Surrogate-model predictions

Within estimated HSE06, the 1NN complex of Ag occupying one Si site with substitutional S on the Si site in silicon is found to have a pair binding energy at total charge 0 of 2.31 eV.
Be in place of one In atom paired with an In vacancy in bixbyite In2O3 [Ia-3] was studied in ML-predicted HSE06, where its binding energy (positive if they attract) (Be_In(-1) + v_In(0) → Be_In–v_In(-1)) equals 0.62 eV.
One Li atom in an interstitial position with an interstitial Cu atom as its nearest neighbour in α-quartz SiO2 was studied in estimated HSE06, where its binding energy of the neutral pair equals 4.14 eV.
An extra, interstitial Ni atom beside an Al_C substitution in zinc-blende SiC was studied in ML-HSE06, where its binding energy with the Fermi level at the valence band's top equals 0.26 eV.
A nearest-neighbor pair of tellurium in place of one carbon atom and oxygen at a carbon site in diamond (C) was studied in surrogate HSE06 (remark: shallow levels aren't counted), where its ε(-1/-2) referenced to the valence band edge equals 5.11 eV.
Substitutional Ga on the O site adjacent to a single Al atom replacing Ga in β-Ga2O3 was studied in ML-estimated HSE06 (remark: shallow levels aren't counted), where its position of the +3/+1 level above the VBM equals 2.58 eV.
One Ge atom in place of a host Y atom adjacent to substitutional Be on the Y site in cubic Y2O3 [Ia-3] was studied in ML-estimated HSE06 (remark: shallow levels aren't counted), where its E(+1/0) − E_VBM equals 1.21 eV.
The +4 state of diffusing Sn interstitials in ZrO2 [P42/nmc] (tetragonal) was studied in ML-predicted r2SCAN, where its kinetic barrier to long-range diffusion equals 2.61 eV.